ML-r2SCAN+rVV10 predicts that Fm-3m CaF2(110) on P-4m2 InGaSb2(001) [zincblende (100)] (remark: this method failed a lab check) has a work of separation of 0.40 J/m².
ML-r2SCAN+rVV10 predicts that hexagonal InN(101̄0) on a hexagonal PrBr₃(101̄0) substrate (remark: this method failed a lab check) has a work of separation of 0.48 J/m².
ML-r2SCAN+rVV10 gives cubic NdN(100) on a cubic Au(100) substrate (remark: this method failed a lab check) a work of separation of 1.57 J/m².
ML-r2SCAN+rVV10 gives Fm-3m Rh(100) on Fm-3m SrSe(100) (remark: this method failed a lab check) a work of separation of 1.52 J/m².
ML-r2SCAN+rVV10 gives rhombohedral KLaO₂(101̄4) on a cubic Ge(100) substrate (remark: this method failed a lab check) a work of separation of 0.95 J/m².
ML-r2SCAN+rVV10 gives orthorhombic RuAl₂(001) on a rhombohedral KBrO₃(112̄0) substrate (remark: this method failed a lab check) a work of separation of 2.33 J/m².
ML-r2SCAN+rVV10 predicts that orthorhombic SiSe₂(100) on a cubic Pd(111) substrate (remark: this method failed a lab check) has a work of separation of 1.25 J/m².
ML-r2SCAN+rVV10 predicts that cubic MgRh₂O₄(100) on a cubic C(111) substrate (remark: this method failed a lab check) has a work of separation of 4.27 J/m².
ML-r2SCAN+rVV10 predicts that orthorhombic Cu₃Al(100) on a rhombohedral AgScO₂(011̄2) substrate (remark: this method failed a lab check) has a work of separation of 1.49 J/m².
ML-r2SCAN+rVV10 predicts that hexagonal LaGa₂(0001) on a tetragonal In(101) substrate, lattice match 2 (remark: this method failed a lab check) has a work of separation of 2.05 J/m².
ML-r2SCAN+rVV10 predicts that P31c Ge3N4(10-10) on I4/m Ti5Se4(110) (remark: this method failed a lab check) has a work of separation of 1.65 J/m².
ML-r2SCAN+rVV10 predicts that P6/mmm ScB2(10-11) on P6/mmm HfB2(10-11) (remark: this method failed a lab check) has a work of separation of 3.79 J/m².
ML-r2SCAN+rVV10 predicts that trigonal CaMg₂N₂(0001) on an orthorhombic YAlO₃(100) substrate (remark: this method failed a lab check) has a work of separation of 1.26 J/m².
ML-r2SCAN+rVV10 predicts that tetragonal In(110) on a hexagonal ThIr₅(112̄1) substrate (remark: this method failed a lab check) has a work of separation of 3.05 J/m².
ML-r2SCAN+rVV10 predicts that cubic HfW₂(111) on a hexagonal CaAgAs(101̄0) substrate, lattice match 2 (remark: this method failed a lab check) has a work of separation of 3.46 J/m².
ML-r2SCAN+rVV10 predicts that cubic NbO(100) on a rhombohedral Ti₈C₅(011̄2) substrate (remark: this method failed a lab check) has a work of separation of 4.86 J/m².